At the ML-r²SCAN with HSE06 band edges level, a V2Ga5 contact to GaP(110) (remark: this method failed a lab check) shows a p-type Schottky barrier of 1.00 eV. According to ML-r²SCAN with HSE06 band edges, a LaNi3 contact to Si(110) (remark: this method failed a lab check) has a p-type Schottky barrier of 0.64 eV. According to ML-r²SCAN with HSE06 band edges, HfZn2 on AlGaN2(10-10) (remark: this method failed a lab check) has a p-type Schottky barrier of 2.73 eV. At the ML-r²SCAN with HSE06 band edges level, a CuAl2 contact to BAs(001) (remark: this method failed a lab check) shows a p-type Schottky barrier of 0.51 eV. At the ML-r²SCAN with HSE06 band edges level, ReSi on ZnO(0001) (remark: this method failed a lab check) shows a p-type Schottky barrier of 3.08 eV. At the ML-r²SCAN with HSE06 band edges level, a Ti3Ir contact to ZnO(0001) (remark: this method failed a lab check) shows a p-type Schottky barrier of 3.06 eV. At the ML-r²SCAN with HSE06 band edges level, a MoIr3 contact to AlGaN2(000-1) (remark: this method failed a lab check) shows a p-type Schottky barrier of 2.09 eV. At the ML-r²SCAN with HSE06 band edges level, LuSi on ZnSe(110) (remark: this method failed a lab check) shows a p-type Schottky barrier of 1.77 eV.